Machine-learning estimates, not calculations

MAX-phase V2GaC (10-10) on a body-centered cubic Na (110) substrate by ML-estimated r2SCAN+rVV10 -> ideal work of separation 0.94 J/m2
Co2Si-type Ni2Ge (001) on a cubic MnS (100) substrate by ML-estimated r2SCAN+rVV10 (remark: this method failed a lab check: work of separation) -> ideal work of separation 1.96 J/m2
R-3m CdCl2(0001) on P42/mnm MnF2(110) by ML-estimated r2SCAN+rVV10 -> ideal work of separation 0.23 J/m2
hexagonal MoP (10-10) on an orthorhombic LaRh (111) substrate by ML-estimated r2SCAN+rVV10 -> ideal work of separation 2.76 J/m2
body-centered cubic Ta (111) on a cubic CdTe (111)B substrate by ML-estimated r2SCAN+rVV10 (remark: this method failed a lab check: work of separation) -> ideal work of separation 2.43 J/m2
orthorhombic GeSe (001) on a cubic SiGe (110) substrate by ML-estimated r2SCAN+rVV10 -> ideal work of separation 1.27 J/m2
Cu3Au-type VIr3 (110) on a tetragonal CdZnTe2 (100) [zincblende (110)] substrate by ML-estimated r2SCAN+rVV10 (remark: this method failed a lab check: work of separation) -> ideal work of separation 2.03 J/m2
CuAu (101)/scheelite-structured PbWO4 (101) by ML-estimated r2SCAN+rVV10 (remark: this method failed a lab check: a work of adhesion's change between two substrates) -> ideal work of separation 0.55 J/m2